Estimates for ideal, clean interfaces

| Compound | Functional | Remark | Interfacial work of separation [J m⁻²] |
|---|---|---|---|
| N-terminated Ta₂N (0001) with a Nb (110) overlayer | estimated r²SCAN+rVV10 | this method has passed no lab check, and failed one on pairs that react | 4.76 |
| BaGeF₆ (101̄0) [R3̄m] on SiO₂ (110) [I4̄2d] | estimated r²SCAN+rVV10 | - | 1.13 |
| Pt3Sn(111) on TaB(101) (CrB structure) | estimated r²SCAN+rVV10 | this method has passed no lab check, and failed one on pairs that react | 3.9 |
| YPt₃ (110) [Pm3̄m] on CoCr₂O₄ (100) [Fd3̄m] | estimated r²SCAN+rVV10 | this method failed a lab check: work of separation | 3.11 |